# ML estimates for possibly hypothetical materials (not calculations)

Task: estimate the ML-HSE06 on a learned potential's paths result for interstitial Ru (Ru_i) diffusion in ruthenium nitride (Ru3N) (space group Pm-3m) (ion charge: 1, path: the easiest).
Answer: activation energy for migration 0.89 eV

Q: What does ML-DFT-r2SCAN give for the (10-10) face of HfYSbO6 (space group P-31c) (from the bulk band edges)?
A: The VBM depth below vacuum is 6.75 eV.

Task: estimate the ML-DFT-r2SCAN result for Pr4Y2As2PtS3 (space group P2/m).
Answer: shear modulus G 44.3 GPa

Q: What does an ML model of a learned potential give for amorphous As15Ge20Se65?
A: The mass density (ρ) is 4.01 g cm⁻³.